Sn [C2/m], dilute limit of Cu doping by ML-r²SCAN+rVV10 => impurity solution energy relative to its pure element 0.89 eV
fcc Cu, dilute limit of Fe doping by ML-DFT (r2SCAN) => impurity solution energy relative to its pure element 0.73 eV
Pd [Fm-3m], dilute S solute by ML-DFT (r2SCAN) => impurity solution energy relative to its pure element 0.29 eV
Nb [P63/mmc], dilute Ag solute by ML-DFT (r2SCAN) => impurity solution energy relative to its pure element 0.68 eV